These calculated values have been blurred a little, so none is exact.

In the approximate r2SCAN description of C incorporated on the N sublattice at the In0.25Ga0.75N-on-GaN(0001) interface (2.85×10¹⁴/cm²), the relative energy when substituting for N in the first In0.25Ga0.75N atomic layer (main interface site = 0) is 0.0 eV.
For the ΔE_v (Ge relative to CaZn2As2) for trigonal CaZn2As2(0001) with a cubic Ge(111) overlayer, the approximate r2SCAN+rVV10 with HSE06 band edges value is about 0.19 eV.
The approximate HSE06 complex binding energy for neutral defects (energy cost of separating the pair) for the Sn_{Ge}-V_{Ge} associate in zinc-blende Si0.5Ge0.5 (compositionally ordered alloy) (remark: Sn_Ge–v_Ge(0) can rearrange into a lower defect; Sn_Ge(0) can rearrange into a lower defect; v_Ge(0) can rearrange into a lower defect) is 0.18 eV.
Evaluating the average segregation energy per defect for the Ru (11-23) grain boundary with S at interstitial site 2 with approximate r2SCAN gives -2.8 eV.
What does approximate r2SCAN+rVV10 with HSE06 band edges give for the ΔE_v (CdBr2 relative to CuInO2) of rhombohedral CuInO2(01-12) with a 4H-CdBr2(0001) [4H polytype] overlayer? about -2.53 eV.
For the La_{Hf}-Si_{Hf} associate in ferroelectric orthorhombic HfO2, the approximate HSE06 complex binding energy for neutral defects (energy cost of separating the pair) is 1.11 eV.
